Surrogate-model predictions

estimated r2SCAN+rVV10 predicts that P63/mmc Zn(10-10) with a R-3c Ni3C(10-14) overlayer has a work of separation of 3.59 J/m2.
estimated r2SCAN+rVV10 predicts that I4/mmm CaO2(001) with an I41/amd HfSiO4(110) overlayer has a work of separation of 0.57 J/m2.
estimated r2SCAN+rVV10 gives R-3m Ca2AsI(0001) with a P63/mcm Y5Ge3(0001) overlayer (remark: this method failed a lab check: work of separation) a work of separation of 0.61 J/m2.
estimated r2SCAN+rVV10 gives I4/mmm WSi2(001) with an I41/amd Mo2N(100) overlayer a work of separation of 3.38 J/m2.
estimated r2SCAN+rVV10 gives R-3c IrF3(10-14) with an I41md TaP(001) overlayer (remark: this method failed a lab check: work of separation) a work of separation of 4.46 J/m2.
estimated r2SCAN+rVV10 predicts that Pm-3n Mo3Si(111) with an I4/mmm Pt2Si(101) overlayer has a work of separation of 4.43 J/m2.
estimated r2SCAN+rVV10 gives P-3m1 SrMg2As2(0001) with a F-43m AlAs(111)A overlayer a work of separation of 0.99 J/m2.
estimated r2SCAN+rVV10 gives the interface between NiAl(110) and MnP-type NiGe(111) (remark: this method has passed no lab check, and failed one on pairs that react) a work of separation of 2.62 J/m2.
estimated r2SCAN+rVV10 gives R-3m NaInSe2(10-14) with a Pm-3n Mo3Si(110) overlayer (remark: this method failed a lab check: work of separation) a work of separation of 2.17 J/m2.
estimated r2SCAN+rVV10 predicts that the interface between Mo(110) and TaN(10−11) (ε-TaN type) (remark: this method has passed no lab check, and failed one on pairs that react) has a work of separation of 4.12 J/m2.
estimated r2SCAN+rVV10 predicts that R-3m CuGaO2(01-12) with an I-42m Ag2BaGeS4(001) overlayer has a work of separation of 0.56 J/m2.
estimated r2SCAN+rVV10 predicts that P3121 GeO2(01-11) with an I4/mcm Fe2B(001) overlayer (remark: this method failed a lab check: work of separation) has a work of separation of 2.27 J/m2.
estimated r2SCAN+rVV10 predicts that P-3m1 Ta2C(0001) with a Pm-3m Ti3InN(100) overlayer has a work of separation of 4.16 J/m2.
estimated r2SCAN+rVV10 gives P63/mmc ZrNi3(0001) with a Fm-3m Cu(111) overlayer a work of separation of 3.69 J/m2.
estimated r2SCAN+rVV10 predicts that Fm-3m Au(111) with a P6/mmm HfB2(0001) overlayer has a work of separation of 4.26 J/m2.
estimated r2SCAN+rVV10 gives I4/mmm SnF4(001) with a F-43m CdS(110) overlayer a work of separation of 0.25 J/m2.